Estimated by a model fitted to DFT

surrogate HSE06 gives Cr(i) [+2] in BAs (zinc-blende) a migration barrier of 2.12 eV. estimated r2SCAN gives Si interstitial in the 0 charge state in zinc-blende AlAs a long-range migration barrier of 0.98 eV. estimated HSE06 gives Mg on C's site next to interstitial H in 4H-SiC an energy lowering upon pairing, Mg_C(-2) + H_i(+1) → Mg_C–H_i(-1) of 2.61 eV. ML-estimated HSE06 gives the nearest-neighbour configuration of one Fe atom in an interstitial position and Hf on the Si sublattice in α-quartz SiO2 (remark: shallow levels aren't counted) a ε(+2/+1) above the valence band maximum of 1.52 eV. ML-HSE06 gives the I_O-O_i pair in bixbyite In2O3 [Ia-3] a binding energy of the -1 complex of 1.39 eV. ML-HSE06 predicts that a C_i interstitial next to a F_i interstitial in monoclinic ZrO2 [P21/c] (remark: shallow levels aren't counted) has a location of ε(0/-1) above the valence band edge of 3.32 eV. ML-HSE06 gives Br substituting for O adjacent to a single Si atom replacing O in polar orthorhombic HfO2 a binding energy (positive if they attract) (Br_O(+1) + Si_O(+6) → Br_O–Si_O(+7)) of -0.56 eV. ML-HSE06 gives a nearest-neighbor pair of a N atom occupying an O site and Fe replacing an Al atom in α-Al2O3 a fixed-charge binding energy (q = +2) of 0.81 eV. surrogate HSE06 gives C on La's site next to Sc on La's site in hexagonal La2O3 [P-3m1] (remark: shallow levels aren't counted) a transition level below conduction band (+4/+3) of 4.99 eV. ML-estimated r2SCAN gives the Y_Cd–V_Cd complex [-1] in zinc-blende CdTe a long-range migration barrier of 1.28 eV. ML-predicted r2SCAN predicts that P on interstitial sites carrying total charge +3 in ZnTe [F-43m] (zinc-blende) has an energy barrier for diffusion (excluding formation) of 0.92 eV. estimated HSE06 gives the nearest-neighbour pair of Li at an interstitial site and the V_N defect in wurtzite GaN (remark: shallow levels aren't counted) a transition level above valence band (+2/+1) of 2.38 eV. ML-predicted r2SCAN gives Si-site Lu with an adjacent Si vacancy in charge state +1 in Si [Fd-3m] (diamond-cubic) a migration barrier of 2.33 eV. surrogate HSE06 predicts that a nearest-neighbor pair of Sn at a Si site and substitutional B on the Si sublattice in β-Si3N4 has a defect-pair binding energy for B_Si(-1) + Sn_Si(0) → B_Si–Sn_Si(-1) of 0.23 eV. estimated HSE06 predicts that a potassium atom at an interstitial site beside a vacancy on the titanium site in rutile TiO2 [P42/mnm] has a binding energy with pair and constituents neutral of 2.95 eV. ML-r2SCAN gives Cr_int^+3 in HfZrO4 (ordered ferroelectric) a rate-limiting migration barrier of 2.63 eV. estimated r2SCAN gives Ga_int, q = -1 in CaF2 [Fm-3m] (fluorite-type) a migration enthalpy of 0.76 eV. ML-predicted HSE06 predicts that Be on Zn's site next to Zn on Ga's site in InGaZnO4 [P2/m] (an ordered alloy) has a reaction energy gain for Be_Zn(+1) + Zn_Ga(0) → Be_Zn–Zn_Ga(+1) of 0.25 eV. ML-predicted HSE06 gives a Se atom occupying an O site beside La in place of one Ga atom in β-Ga2O3 a binding energy of the neutral pair of -0.12 eV. ML-estimated HSE06 gives a nearest-neighbor pair of titanium substituting for germanium and iron at a germanium site in rutile GeO2 a binding energy of the neutral pair of 0.17 eV. ML-estimated HSE06 gives interstitial Au in the 0 charge state in C (diamond-cubic) an activation energy for migration of 4.57 eV. surrogate r2SCAN predicts that vacancy-mediated B_Cu (V_Cu partner) in fcc Cu has a rate-limiting migration barrier of 0.77 eV. surrogate HSE06 gives interstitial boron diffusion in SiGe [F-43m] (ordered zinc-blende, charge 0) a rate-limiting migration barrier of 0.83 eV. estimated HSE06 predicts that a complex of Mo at a Zn site and a Te atom occupying a Se site in zinc-blende ZnSe has a binding energy for all-neutral constituents of 0.34 eV.